Estimates, from a fitted model

# ML-estimated heat conductivity [W/(m K)]; ML-estimated incompressibility [GPa]; ML-estimated hardness [GPa]; ML-estimated melting point [K]; ML-estimated Debye temperature θ_D [K]
Al$_{0.9}$Ni$_{0.1}$Ge$_7$ is 5.0, 71, 5.4, 818, 330
Cr$_2$Cd$_4$Se$_6$S is 0.98, 58, 1.99, 1253, 210
Rb$_4$LiGaGe$_2$S$_8$ is 0.81, 23, 1.83, 1018, 210
As$_{0.08}$P$_{0.92}$ is 8.6, 26, 4.12, 818, 300
Sr$_2$MgP$_2$ is 2.09, 47, 4.43, 1592, 320
Si2Ni3Te6 [P-31c] is 4.49, 42, 2.94, 972, 180
Na$_2$BLuF$_8$ is 2.23, 53, 2.12, 882, 320
Cd$_{0.52}$Mn$_{0.48}$Te is 1.89, 37, 0.89, 1225, 160
P$_4$Pd is 11.6, 100, 8.0, 1167, 420
Ba0.39La0.001F2.61 is 1.11, 19, 1.00, 379, 200
Li0.8K0.2F is 4.54, 51, 0.87, 1044, 540
V$_4$GeTe$_4$O$_4$ is 2.14, 58, 4.96, 1359, 260
In0.13Ag0.87 is 168, 100, 1.75, 1108, 210
RbCaAlF$_6$ is 2.14, 51, 2.62, 1249, 390
Sr$_{0.8}$Ca$_{0.2}$F$_2$ is 3.58, 73, 1.74, 1568, 400
BaCu$_{5.87}$Ag$_{0.13}$P$_2$ is 19.6, 80, 3.59, 1352, 280